* a-Si0.52Bi0.41B0.07Ox: ML-r2SCAN+rVV10 (remark: a learned potential made the glass) volumetric mass density 5.28 g/cm³
* SrAcCrO4 (space group No. 107): ML-r2SCAN+U bulk elastic modulus 149 GPa
* LiBiGe3Te5 (space group No. 8), (20-3) surface plane, from the bulk band edges: ML-r2SCAN ionisation energy 4.78 eV
* In3AlP4 (space group No. 215): ML-r2SCAN orientation-averaged linear expansion coefficient α(300 K) 4.7 10⁻⁶/K
* film of Fm-3m PbSe(111) on F-43m AlAs(110): ML-r2SCAN+rVV10 (remark: this method failed a lab check) interface separation energy 0.35 J m⁻²
* TiVInN (space group No. 187): ML-r2SCAN ω_p 2.64 eV
* NiZn15Ti16Sb16As16 (space group No. 1): ML-r2SCAN+rVV10 predicted E_g 0.00 eV
* a-Si-Ta-La-O-N (cation ratio Si:Ta:La = 70:24:6, N/(N+O) = 0.36): ML-HSE06 (remark: a learned potential made the glass) predicted gap with tail states 3.44 eV
* Hf3B2Te (space group Cmc21): ML-r2SCAN shear modulus G 97 GPa
* Ti3Fe9Co (space group No. 1), (12-2) surface plane: ML-r2SCAN COOH adsorption energy (r2SCAN) -2.46 eV
* Cu/InAlP2(001) metal-semiconductor junction: ML-r2SCAN γ_int 0.93 J m⁻²
* Y2MnIr3P4 (space group P-4m2): ML-r2SCAN predicted E_g 0.00 eV
* Al5Sb2 (space group No. 15), (100) surface plane: an ML model of the study of adsorption in HSE06+D4 (starting from r2SCAN's structures) hydrogen adsorption energy E_ads at the HSE06-D4 level -0.07 eV
* CaMg4Se8 (space group No. 166), V_Ca migration, ion charge: 2, path: the easiest: ML-r2SCAN+U on a learned potential's paths migration barrier 1.15 eV
* Ti13V2H17BrO8 (space group No. 1): ML-HSE06 predicted E_g 0.46 eV
* Mg3SSe2 (space group No. 164), (12-32) surface plane: ML-r2SCAN+rVV10 surface formation energy 0.64 J m⁻²